glassy Hf0.79Sc0.21O1.9 by ML-r²SCAN+rVV10 (remark: a learned potential made the glass) -> E 149 GPa
LiCa6Au4 in P-6m2, (30-31) surface by ML-r2SCAN -> surface energy 0.64 J/m²
SrNdGaO4 in Cmcm, (130) surface by ML-r2SCAN (remark: 4f levels left out) -> valence band maximum below the vacuum level 4.79 eV
Zn2Cu8Te2Mo3O17 in P1 by ML-HSE06 -> estimated electronic band gap 2.23 eV
TiVSi in Pnma by ML-r2SCAN -> estimated electronic band gap 0.00 eV
K2Be2Ti6S15 in Cmc2_1 by ML-r2SCAN -> estimated electronic band gap 0.85 eV
NaLaSe2 in I41/amd by ML-HSE06 -> estimated electronic band gap 2.74 eV
Li4Mn4GeN2S in Pnc2, (112) surface by ML-r2SCAN -> surface energy 0.87 J/m²
Zn0.625Cd0.375Se0.3125Te0.6875/AlSb on GaAs(110) by ML-HSE06 with spin–orbit coupling (remark: this method failed a lab check) -> valence band offset (Zn0.625Cd0.375Se0.3125Te0.6875 relative to AlSb) -0.65 eV
Y3TiRe2 in P2_1/m by ML-r2SCAN -> direction-averaged coefficient of linear thermal expansion (CLTE) at room temperature 7.9 ppm/°C
NaMg3O6 in C2/m by ML-r²SCAN+U -> shear elastic modulus 37.9 GPa
BaH4Se2N4 in Pca2_1 by ML-HSE06 -> estimated electronic band gap 3.51 eV